ML estimates for known or invented materials

Task: estimate the ML-r²SCAN+rVV10 result for Sr3TeSe2 in Cmc21, #36 (temperature: 300).
Answer: isotopically pure average lattice thermal conductivity at room temperature (r2SCAN, BTE) 2.56 W/(m K)

Task: estimate the ML-r²SCAN result for MgSi11C11 in P3m1 (at 300 K).
Answer: lattice thermal conductivity without isotope scattering 144 W/(m K)

Q: What does ML-r²SCAN give for TmTa3P4O20 in Cm (at 300 K)?
A: The lattice thermal conductivity without isotope scattering is 1.46 W/(m K).

Task: estimate the ML-r²SCAN result for Nd2BaO4 in Pnma, #62 (T = 300 K).
Answer: lattice thermal conductivity without isotope scattering 3.13 W/(m K)

Q: What does ML-r²SCAN+D4 give for SbGeTe3 in P-31m, #162?
A: The isotopically pure average lattice thermal conductivity at room temperature (r2SCAN, BTE) is 1.90 W/(m K).

Q: What does ML-r²SCAN give for CaZn2(AsO4)2 in P-1 (at 300 K)?
A: The lattice thermal conductivity without isotope scattering is 1.95 W/(m K).

Task: estimate the ML-r²SCAN+rVV10 result for BiNa2Rb4Sb in P-6m2, #187 (temperature: 300).
Answer: isotopically pure average lattice thermal conductivity at room temperature (r2SCAN, BTE) 0.57 W/(m K)

Q: What does ML-r²SCAN give for Ga2Zn2MnP4 in I-42m, #121 (temperature: 300)?
A: The isotopically pure average lattice thermal conductivity at room temperature (r2SCAN, BTE) is 17.5 W/(m K).

Q: What does ML-r²SCAN+rVV10 give for Na4GeS4 in P-421c?
A: The isotopically pure average lattice thermal conductivity at room temperature (r2SCAN, BTE) is 1.11 W/(m K).

Q: What does ML-r²SCAN give for Zn3Hg3Se4S2 in I-42d?
A: The isotopically pure average lattice thermal conductivity at room temperature (r2SCAN, BTE) is 0.72 W/(m K).

Task: estimate the ML-r²SCAN result for Mg2HgTeSe2 in Cmc21.
Answer: isotopically pure average lattice thermal conductivity at room temperature (r2SCAN, BTE) 1.32 W/(m K)

Task: estimate the ML-r²SCAN result for K2O2 in P-62m, #189 (T = 300 K).
Answer: lattice thermal conductivity without isotope scattering 2.81 W/(m K)